Rough figures, taken from calculations and perturbed at random

When diffusion of interstitial cobalt in fluorite-type CaF2 (q = +1, unpaired electrons: 2) is calculated with approximate DFT (r2SCAN), the E_mig for 3D diffusion is 2.23 eV.